Estimates for ideal, clean interfaces

| crystal | theory | remark | ideal work of separation [J/m2] |
|---|---|---|---|
| cubic V3Si(100)/tetragonal TaP(103) | ML-estimated r²SCAN+rVV10 | - | 3.4 |
| cubic Ca(111)/tetragonal TiH2(112) | ML-estimated r²SCAN+rVV10 | - | 1.4 |
| cubic HfO2(110)/rhombohedral AlF3(10-14) | ML-estimated r²SCAN+rVV10 | - | 1.2 |
| I-42m Cu2CdGeTe4(001) on Fm-3m KF(100) | ML-estimated r²SCAN+rVV10 | - | 0.3 |
| hexagonal Zr(10-10)/full-Heusler Co2FeAl(111) | ML-estimated r²SCAN+rVV10 | - | 4.6 |
| hexagonal Ru7B3(0001)/face-centered cubic Pb(111) | ML-estimated r²SCAN+rVV10 | - | 3 |
| cubic K2PdCl6(111)/orthorhombic BaPdS2(010) | ML-estimated r²SCAN+rVV10 | - | 0.7 |
| C2/m Ni3Sn4(100) on I41/a CaWO4(101) | ML-estimated r²SCAN+rVV10 | this method failed a lab check: work of separation | 1 |